Within ML-r2SCAN+rVV10, the P6_3mc BeO(10-10)/Fm-3m Cu(100) interface (remark: this method failed a lab check) is found to have a work of separation of 0.98 J/m².
the P6_3/mmc Be(0001)/Pm-3m MgAu(110) interface was studied in ML-r2SCAN+rVV10 (remark: this method failed a lab check), where its work of separation equals 2.12 J/m².
the R-3c Al2O3(0001)/P2_1/c Ge2Al9(001) interface was studied in ML-r2SCAN+rVV10 (remark: this method failed a lab check), where its work of separation equals 1.24 J/m².
the Pm-3m Ti3AlC(100)/P6_3/mmc Ru(10-11) interface, lattice match 3 was studied in ML-r2SCAN+rVV10 (remark: this method failed a lab check), where its work of separation equals 5.15 J/m².
the Pm-3n Nb3Ge(111)/Fd-3m LaRh2(111) interface was studied in ML-r2SCAN+rVV10 (remark: this method failed a lab check), where its work of separation equals 3.84 J/m².
the Pnma Ca3AsN(100)/Pnma GeS(001) interface was studied in ML-r2SCAN+rVV10 (remark: this method failed a lab check), where its work of separation equals 1.26 J/m².
the R-3c NdAlO3(11-20)/P-3m1 HfSe2(0001) interface was studied in ML-r2SCAN+rVV10 (remark: this method failed a lab check), where its work of separation equals 0.35 J/m².
the I4/mcm Zr2Ni(110)/P-3m1 NiTe2(0001) interface was studied in ML-r2SCAN+rVV10 (remark: this method failed a lab check), where its work of separation equals 2.81 J/m².
Within ML-r2SCAN+rVV10, the Im-3m Na(110)/P6_3/mmc GaSe(0001) interface, lattice match 2 (remark: this method failed a lab check) is found to have a work of separation of 0.36 J/m².
Within ML-r2SCAN+rVV10, the P4_2/mnm RuO2(110)/Cmc2_1 Ag2GeS3(100) interface (remark: this method failed a lab check) is found to have a work of separation of 0.56 J/m².
Pm-3m SrTl(110) on Fm-3m TaN(100) was studied in ML-r2SCAN+rVV10 (remark: this method failed a lab check), where its work of separation equals 1.36 J/m².
the R-3m Th3N4(0001)/P4_2/mnm TiO2(110) interface, lattice match 2 was studied in ML-r2SCAN+rVV10 (remark: this method failed a lab check), where its work of separation equals 1.28 J/m².
Within ML-r2SCAN+rVV10, the Fm-3m Ag(110)/P6_3/mmc MnBi(10-11) interface, lattice match 3 (remark: this method failed a lab check) is found to have a work of separation of 1.75 J/m².
Within ML-r2SCAN+rVV10, the Fm-3m Co2MnGa(100)/Cmc2_1 Si2N2O(100) interface, lattice match 2 (remark: this method failed a lab check) is found to have a work of separation of 3.00 J/m².
Within ML-r2SCAN+rVV10, the Pm-3m MgAg(110)/Fd-3m Si(100) interface, lattice match 3 (remark: this method failed a lab check) is found to have a work of separation of 1.92 J/m².
the Fm-3m ZrB12(110)/I4/mmm SrO2(001) interface was studied in ML-r2SCAN+rVV10 (remark: this method failed a lab check), where its work of separation equals 4.41 J/m².
Within ML-r2SCAN+rVV10, the P6_3/mmc Ti3Al(0001)/I4/mcm CsN3(100) interface (remark: this method failed a lab check) is found to have a work of separation of 1.70 J/m².
the F-43m SiGe(110)/Ia-3 AgSbF6(100) interface was studied in ML-r2SCAN+rVV10 (remark: this method failed a lab check), where its work of separation equals 1.15 J/m².
Within ML-r2SCAN+rVV10, the P2_1/c TaON(11-1)/C2/m As2Te3(100) interface (remark: this method failed a lab check) is found to have a work of separation of 0.35 J/m².
Within ML-r2SCAN+rVV10, P63/mmc Ti2InN(0001) on R-3c Al2O3(0001) (remark: this method failed a lab check) is found to have a work of separation of 1.75 J/m².
Within ML-r2SCAN+rVV10, the P-3m1 CaCd2As2(10-11)/P4_12_12 GeO2(001) interface (remark: this method failed a lab check) is found to have a work of separation of 1.44 J/m².
P-3m1 Ag2BaS2(0001) on P21/m TaS3(10-1) was studied in ML-r2SCAN+rVV10 (remark: this method failed a lab check), where its work of separation equals 0.45 J/m².
the Pnma NiGe(001)/P-4m2 CdZnTe2(001) [zincblende (100)] interface was studied in ML-r2SCAN+rVV10 (remark: this method failed a lab check), where its work of separation equals 0.92 J/m².
Within ML-r2SCAN+rVV10, the Pnma Fe3C(110)/Pnma TiB(001) interface (remark: this method failed a lab check) is found to have a work of separation of 4.83 J/m².
Within ML-r2SCAN+rVV10, the Fm-3m Al(111)/I4/m Ta4N5(001) interface (remark: this method failed a lab check) is found to have a work of separation of 1.72 J/m².
Within ML-r2SCAN+rVV10, the P2/c MgWO4(11-1)/P-6m2 LiPd(0001) interface (remark: this method failed a lab check) is found to have a work of separation of 1.58 J/m².
Within ML-r2SCAN+rVV10, the R-3m PtTe(0001)/Fm-3m Au(111) interface (remark: this method failed a lab check) is found to have a work of separation of 1.12 J/m².
the P4/mmm BaNb7O9(001)/Pnma Sb2Se3(100) interface was studied in ML-r2SCAN+rVV10 (remark: this method failed a lab check), where its work of separation equals 0.72 J/m².
the Fm-3m MgO(100)/R-3c InF3(01-12) interface was studied in ML-r2SCAN+rVV10 (remark: this method failed a lab check), where its work of separation equals 0.69 J/m².
the Fm-3m NdSe(100)/P4/nmm LaOCl(001) interface was studied in ML-r2SCAN+rVV10 (remark: this method failed a lab check), where its work of separation equals 0.46 J/m².
the P-3m1 Sc2C(01-11)/Pnnm FeAs2(001) interface was studied in ML-r2SCAN+rVV10 (remark: this method failed a lab check), where its work of separation equals 3.04 J/m².
Within ML-r2SCAN+rVV10, the P-3m1 MgBr2(0001)/Pnma InSbS3(001) interface (remark: this method failed a lab check) is found to have a work of separation of 0.17 J/m².